monoclinic Sr3Nb2As4 (space group No. 12); ML-r²SCAN (remark: without LO-TO splitting); highest phonon wavenumber at q = 0 (without LO–TO splitting) 280 cm^-1
SbO2F (space group C2/c); ML-r²SCAN (remark: without LO-TO splitting); highest phonon wavenumber at q = 0 (without LO–TO splitting) 848 cm^-1
Ti2N (110) [P42/mnm] contact on InGaAs2 (100) [P-4m2] [zincblende (110)]; ML-r²SCAN+rVV10 with HSE06 band edges (remark: this method failed a lab check); barrier height ΦBn 0.08 eV
tetragonal CsAuBr3(101) (space group No. 139), from the bulk band edges; ML-r²SCAN+rVV10; VBM depth below vacuum 5.87 eV
monoclinic SrBi2B4O10 (space group No. 14); ML-r²SCAN (remark: without LO-TO splitting); highest phonon wavenumber at q = 0 (without LO–TO splitting) 1313 cm^-1
titanium gallium aluminum oxide glass (Ti0.67Ga0.18Al0.15O1.835); ML-r²SCAN (remark: a learned potential made the glass); formation energy per atom (ΔEf) -2.77 eV/atom
Fm-3m Rb2SnCl6(111) on P42/mnm GeO2(110); ML-r²SCAN+rVV10 with HSE06 band edges; valence band offset ΔEv (positive if lower in the substrate) 1.24 eV
tetragonal Ag3NbTe4 (space group No. 111); ML-r²SCAN+rVV10; formation enthalpy -0.24 eV/atom
orthorhombic Pd3Sn2Sb (space group No. 63); ML-r²SCAN+rVV10; estimated band gap 0.00 eV
glassy Mo-Co-W (20 at.% Co and 13 at.% W, balance Mo); ML-r²SCAN (remark: a learned potential made the glass; the modulus is about 15% above a fully relaxed glass's); Young's modulus (Y) 175 GPa
monoclinic Ca3NdY3MgNi4F28 (space group No. 4); ML-HSE; ε∞ 2.22
orthorhombic Al3Ni15AgSnAs7(110) (space group No. 31); ML-RPBE; adsorption energy of atomic carbon at the GGA-RPBE level 2.73 eV
monoclinic Sr2LaAg5S6(10-1) (space group No. 12); ML-r²SCAN; surface energy γ 0.46 J/m^2
Al0.8125Ga0.1875N–In0.25Al0.75N heterointerface on GaN(10−10); ML-HSE06 + spin-orbit coupling (remark: this method failed a lab check); valence band offset ΔEv (positive if lower in the second layer) -0.25 eV
LiCu2O3 (space group Immm); ML-r²SCAN+U; Drude plasma frequency 2.73 eV
hexagonal TmNb3MoO8(0001) (space group No. 194); ML-RPBE; adsorption energy of atomic hydrogen at the GGA-RPBE level -0.53 eV
amorphous As26Mg12Te38Se24; ML-HSE (remark: a learned potential made the glass); estimated Eg excluding tail states 1.71 eV
hexagonal YAg2In (space group No. 194); ML-r²SCAN; Drude plasma frequency 4.56 eV
Mg2HgAs2 (space group P63mc); ML-HSE; estimated band gap 0.43 eV
amorphous Ti80Co20 oxide; ML-r²SCAN with HSE06's shift (remark: a learned potential made the glass; this method failed a lab check); estimated Eg (Tauc) 3.91 eV
amorphous Zr43Fe21B21Si15 oxide; ML-r²SCAN (remark: a learned potential made the glass); dielectric constant κ (static) 13.4
Sb-Si glass (21 at.% Si, balance Sb); ML-r²SCAN+D3 (remark: a learned potential made the glass); estimated Eg excluding tail states 1.11 eV
In-Ga-Al-O glass (cation ratio In:Ga:Al = 54:35:11); ML-r²SCAN (remark: a learned potential made the glass); dielectric constant κ (static) 13.8
trigonal Y12Nb6Cu2SnS16 (space group No. 147); ML-r²SCAN; estimated band gap 0.00 eV